ML-r2SCAN, against HSE06's band edges predicts that a rhodium dopant on a calcium site in orthorhombic CaO3 (space group Aea2, No. 41) has an ionisation energy of the defect's deepest level with respect to the closer band edge of 1.58 eV.
ML-r2SCAN+rVV10 predicts that a-Li2O-SiO2 (molar ratio 88.7:11.3) (remark: a learned potential made the glass) has a ⟨CN_cation⟩ of 3.97.